Estimated by a model fitted to DFT

estimated r2SCAN+rVV10 predicts that trigonal Ni2In3(0001) deposited on trigonal ZrSe2(0001) (remark: this method failed a lab check: work of separation) has a work of interfacial separation of 0.62 J/m².

estimated r2SCAN+rVV10 gives hexagonal NbSi2(10-11) deposited on hexagonal YGa2(11-20) a work of interfacial separation of 2.5 J/m².